ML estimates for materials that may not exist (not calculations).

Task: estimate the ML-r2SCAN+rVV10 with HSE06 band edges result for CoGe (100) deposited on GaSb (110), lattice match 2 (remark: this method failed a lab check).
Answer: φBn 0.43 eV

Q: What does ML-r2SCAN+rVV10 give for amorphous Si₁₉Hf₉Te₅.₃O₆₆.₇ (remark: a learned potential made the glass)?
A: The formation energy is -2.86 eV/atom.